{"compound": "Ba2MgAg2", "space_group": "C2/c", "method": "ML-r²SCAN", "L* value": 84.4}
{"compound": "Sc2MoSi2(201) surface", "space_group": "P4/mbm", "method": "ML-r²SCAN", "tensile surface stress τ averaged over in-plane directions [N/m]": 1.35}
{"compound": "GeTi2O6", "space_group": "C2/m", "method": "ML-r2SCAN shifted to the HSE06 gap", "predicted offset of the absorption onset above the band gap [eV]": 0.611}
{"compound": "Ti2NbGe", "space_group": "P4/mmm", "method": "ML-r²SCAN", "single-crystal elastic constant C66 [GPa]": 82.3}